Estimates for ideal, clean interfaces

We ran ML-estimated r2SCAN+rVV10 on cubic K2SnCl6(110) covered by tetragonal AlInAs2(100) [zincblende (110)] and found that its work of separation (WoS) is 0.35 J m⁻². We ran ML-estimated r2SCAN+rVV10 on Pm-3n Mo3Si(110) on I-42d CdSnP2(110) (remark: this method failed a lab check: work of separation) and found that its work of separation (WoS) is 3.27 J m⁻².